Learned estimates of DFT results for materials that may not exist

Crystal; Symmetry; Case; Functional; Remark; Result
a-Hf0.46W0.27Al0.14Ga0.13O1.86N0.18; -; -; ML-DFT-r2SCAN; a learned potential made the glass; static dielectric constant 14.6
monoclinic C5H11ClN4O; P2_1; temperature: 300; ML-DFT-r2SCAN; -; mean lattice thermal conductivity with one isotope of each element at 300 K by the Boltzmann equation in r2SCAN 1.44 W/(m K)
BaCa2C6O12; C2; -; ML-r²SCAN and HSE06; -; static dielectric constant 6.25
triclinic titanium oxide (Ti8O21); P-1; (012) slab; ML-r²SCAN+U; -; ionization energy 6.77 eV
triclinic barium lanthanum iron oxide (BaLaFeO4); P-1; -; ML-r²SCAN+U and HSE06; -; static dielectric constant 20.9
trigonal zinc bismuth phosphide (ZnBiP); P-3; -; ML-r²SCAN+rVV10; -; formation energy -0.03 eV per atom
1L-BiOI/HfN(100); -; -; ML-r²SCAN+rVV10; -; unrelaxed work of separation 0.96 J/m²
KAuO2(010)/NbP(001) junction, lattice match 2; -; -; ML-r²SCAN+rVV10; this method failed a lab check; work of separation 1.65 J/m²